ML-HSE06 gives Ca2 Mg2 N4 Sn1 (R-3m) (remark: without LO-TO splitting) a highest phonon wavenumber at q = 0 (without LO–TO splitting) of 637 cm-1.

ML-r2SCAN predicts that Au3 Ga4 Ta1 (C2/m) has a formation energy per atom of -0.12 eV/atom.

ML-r2SCAN+rVV10 gives ZrNCl monolayer in contact with RhTe2 an ideal work of separation (unrelaxed) of 0.22 J/m^2.

ML-r2SCAN, quasi-harmonic to first order predicts that Mg3 Na1 Rb2 Sb3 (P4/nmm) has an average linear CTE at 300 K (r2SCAN) of 21.7 ppm/K.

ML-r2SCAN+rVV10 gives the (21-31) facet of Li1 Se2 Sn1 (R-3m) an E_surf of 0.42 J/m^2.

ML-r2SCAN gives Zr4SiN3 (Cmcm) a bulk modulus B of 214 GPa.

an ML model of the study of adsorption in HSE06+D4 (starting from r2SCAN's structures) predicts that the (10-14) facet of In3 K2 O6 Rb1 (P-3m1) has a CO adsorption energy (HSE06+D4) of -0.96 eV.

ML-r2SCAN gives ZrMoP (Cm) an electron-phonon resistivity at 300 K of 60 μΩ cm.

ML-r2SCAN+rVV10 predicts that Si10H13FO2 (P21) has a mh of 3.11 mₑ.

ML-r2SCAN predicts that the (112) facet of Ir1 Li1 Pd2 (I4/mmm) has a work function Φ of 4.53 eV.

ML-r2SCAN gives calcium thiosilicate (Ama2) a κL (avg., isotopically pure, 300 K, r2SCAN-BTE) of 0.99 W/mK.

ML-r2SCAN predicts that a Cu3La/a-Al2O3 gate stack, interfacial oxygen 4.5 nm⁻² (remark: a learned potential made the glass) has a work of separation W_sep without relaxation of 2.68 J/m^2.

ML-r2SCAN gives the amorphous SiO2/HfO2 interface with 3.6×10¹⁴ cations per cm² (50% Lu, 50% Nb) added as an oxide layer (remark: a learned potential made the glass; this method failed a lab check; the HfO2 is largely crystalline) a Vt shift of -0.066 V.

ML-r2SCAN predicts that the (11-23) surface of Sc2Rh3Ge (R-3m) has a work function Φ of 4.09 eV.

ML-r2SCAN+rVV10 predicts that the ThSe2Br2 homobilayer (remark: this method failed a lab check) has an interfacial work of separation of 0.217 J/m^2.

ML-DD-RSH-CAM predicts that Mg on In's site in SrIn2Se4 (Fddd) (remark: further charges may be stable) has an acceptor ionization energy (0/-1) of 0.58 eV.

ML-r2SCAN with HSE06's shift gives amorphous As4Se91Te5 (remark: a learned potential made the glass; this method failed a lab check) a predicted Eg (Tauc) of 1.33 eV.

ML-r2SCAN+U gives As1 O6 P1 Sn1 (P42nm) a mh of 1.74 mₑ.

ML-r2SCAN+rVV10 predicts that P3121 BeF2(10-10) on top of P42/mnm MgF2(110) (remark: this method failed a lab check) has a separation work of 1.23 J/m^2.

ML-r2SCAN+rVV10 gives Ba2 O1 Se1 (Cmc21) a formation energy per atom of -2.51 eV/atom.

ML-r2SCAN predicts that As6 Cl1 I1 Li10 Na10 (P-6m2) has an electron effective mass of 0.216 mₑ.

ML-r2SCAN gives Cr7 Ge1 (R-3m) a formation energy per atom of 0.04 eV/atom.

ML-HSE06 gives the (010) facet of dysprosium oxide (Pccn) (from the bulk band edges) (remark: 4f levels left out) a VBM depth below vacuum of 5.81 eV.

ML-HSE06+SOC gives the junction between Ga0.75Al0.25N and ZnO grown on ZnO(10−10) (remark: this method failed a lab check) a valence-band edge of Al0.25Ga0.75N above that of ZnO of -0.14 eV.

ML-r2SCAN with HSE06 band edges gives Fe replacing Zn in Ge1 P4 Si1 Zn2 (I-4) (in the growth that favours it most) (remark: further charges may be stable) a ΔHf (EF = E_VBM + Eg/2) of 1.09 eV.

ML-r2SCAN gives PdSn in contact with AlP(110) an energy per unit interface area of 1.05 J/m^2.

ML-r2SCAN predicts that Al1 Pt4 Si3 Sn1 Sr3 (P21/m) has a modulus of rigidity of 36.4 GPa.

ML-r2SCANh predicts that Bi6 Hf1 O16 P2 (C2) has a high-frequency dielectric constant of 4.46.

ML-r2SCAN predicts that a neutral Ca vacancy defect in Ca5 Te3 (I4/mcm) (Ca-rich) has a formation enthalpy of 0.48 eV.

ML-r2SCAN+U predicts that Fe1 O3 W1 (Cc) has a formation energy per atom of -1.75 eV/atom.

ML-r2SCAN+rVV10 with HSE06 band edges predicts that the Y(0001)–TiO2(100) (rutile structure) interface has a φBn of 0.32 eV.

ML-r2SCAN gives Ge3 O16 Zr5 (Pmm2) a low-frequency dielectric constant of 22.4.